| Formula | Symmetry | Method | Plasma frequency [eV] |
|---|---|---|---|
| Y3ThFe8 | R3m | ML-DFT (r2SCAN) | 2.60 |
| LiMn4CrSb2S12 | Im-3, no. 204 | ML-r2SCAN+rVV10 | 1.50 |
| Y6Zn3Cu8As9Pd4 | P1, no. 1 | ML-DFT (r2SCAN) | 2.34 |
| Ca2ScRh3Si4 | R-3m, no. 166 | ML-DFT (r2SCAN) | 4.22 |
| YPt2Cu4 | Pmm2, no. 25 | ML-DFT (r2SCAN) | 4.55 |
| Y2Co6B | P3112, no. 151 | ML-DFT (r2SCAN) | 2.13 |
| IrCuGaAl | Cmme, no. 67 | ML-DFT (r2SCAN) | 1.83 |
| SrMn4P2 | P42/mnm, no. 136 | ML-DFT (r2SCAN) | 1.95 |
| ZrCo5Ir2Pt3 | R-3m, no. 166 | ML-DFT (r2SCAN) | 3.65 |
| Co3Ni4Pd16Rh3 | I-4m2 | ML-DFT (r2SCAN) | 4.50 |
| Y7UAg7As16 | Pnma, no. 62 | ML-DFT (r2SCAN) | 2.60 |
| Mg4Pd2Pb3 | C2/m | ML-DFT (r2SCAN) | 4.75 |
| Y5Fe2Pd | I4/mcm, no. 140 | ML-DFT (r2SCAN) | 1.86 |
| W2Mo3Si3 | I4/m, no. 87 | ML-DFT (r2SCAN) | 3.63 |
| Sc3CAs | Pnma, no. 62 | ML-DFT (r2SCAN) | 2.09 |
| LaPtSn2 | Cmcm | ML-DFT (r2SCAN) | 3.90 |
| CoRu2 | C2/m, no. 12 | ML-DFT (r2SCAN) | 4.46 |
| PdRh5Se8 | F-43m, no. 216 | ML-DFT (r2SCAN) | 2.40 |
| BaCa3Mg | Pm-3m, no. 221 | ML-DFT (r2SCAN) | 2.56 |
| EuNiGe2 | Cmcm, no. 63 | ML-DFT (r2SCAN) | 3.43 |
| Sc6Si2GaSe3 | C2/m, no. 12 | ML-DFT (r2SCAN) | 2.68 |
| La6Bi2Te3S | C2/m | ML-r2SCAN+rVV10 | 2.63 |
| NbMn2C2 | P-3 | ML-DFT (r2SCAN) | 2.95 |
| Ca2IrPtN | P4/mmm, no. 123 | ML-DFT (r2SCAN) | 4.86 |
| CuMo6Te6 | C2/m, no. 12 | ML-r2SCAN+rVV10 | 1.42 |
| RhVS3 | P3m1, no. 156 | ML-r2SCAN+rVV10 | 1.74 |
| PdSiAs | P21/c, no. 14 | ML-DFT (r2SCAN) | 1.26 |
| TiTe4 | Ibam, no. 72 | ML-r2SCAN+rVV10 | 1.20 |
| AgSn2 | I4/mmm, no. 139 | ML-DFT (r2SCAN) | 8.42 |
| Ti4RuRh3 | P4/mmm, no. 123 | ML-DFT (r2SCAN) | 4.52 |
| SrMn3O6 | Cmmm | ML-DFT (r2SCAN) | 1.72 |
| LaAuPt3 | I4mm, no. 107 | ML-DFT (r2SCAN) | 3.66 |